crystal & symmetry & functional & result \\
\hline
SrPd2 & Fd-3m & ML-DFT (PBEsol) & electrical resistivity at 300 K 21 micro-ohm cm \\
P42/m PdS(001) on R-3m LaSb5O12(10-11) & - & ML-r²SCAN+rVV10 with HSE06 band edges & valence-band edge of the film above that of the substrate 1.7 eV \\